## orthorhombic CdRePdBr8 (space group Pnma)
ML-r2SCAN+rVV10 results
splitting between the top valence band and the next same-spin band: 0.00 eV

## monoclinic C4H10N8NiS2 (space group C2/c)
ML-r2SCAN+rVV10 results
splitting between the top valence band and the next same-spin band: 0.01 eV

## KLiV2Si4O12 (space group C2/m)
ML-r2SCAN+U results
splitting between the top valence band and the next same-spin band: 0.01 eV

## Cs2NaVCl6 (space group Fm-3m)
ML-r2SCAN+U+rVV10 results
splitting between the top valence band and the next same-spin band: 0.01 eV

## C12H22FeO6 (space group P-1)
ML-r2SCAN+rVV10 results
splitting between the top valence band and the next same-spin band: 1.13 eV

## triclinic IrHIBr6 (space group P1)
ML-r2SCAN+rVV10 results
splitting between the top valence band and the next same-spin band: 0.08 eV

## ErCu(TeO3)2Br (space group P21/c)
ML-r2SCAN results
splitting between the top valence band and the next same-spin band: 0.00 eV

## triclinic Li2FeS(P2O7)2 (space group P1)
ML-r2SCAN+U results
splitting between the top valence band and the next same-spin band: 1.36 eV

## Sr2MoO4 (space group Pccn)
ML-r2SCAN+U results
splitting between the top valence band and the next same-spin band: 0.00 eV

## rhombohedral Ca2MnB6O12 (space group R-3)
ML-r2SCAN+U results
splitting between the top valence band and the next same-spin band: 0.05 eV

## GaCuBeFeO6 (space group Pc)
ML-r2SCAN+U results
splitting between the top valence band and the next same-spin band: 0.00 eV

## rhombohedral Cs4CuSb2 (space group R-3m)
ML-r2SCAN+rVV10 results
splitting between the top valence band and the next same-spin band: 0.03 eV

## ScMnInS3 (space group P21/m)
ML-r2SCAN+rVV10 results
splitting between the top valence band and the next same-spin band: 0.26 eV

## rhombohedral CoTi(AsO4)2 (space group R3)
ML-r2SCAN+U results
splitting between the top valence band and the next same-spin band: 0.00 eV

## orthorhombic Rb2CoFeF7 (space group Imma)
ML-r2SCAN+U results
splitting between the top valence band and the next same-spin band: 0.17 eV

## orthorhombic CoPtGa2O6 (space group I2_12_12_1)
ML-r2SCAN+U results
splitting between the top valence band and the next same-spin band: 0.02 eV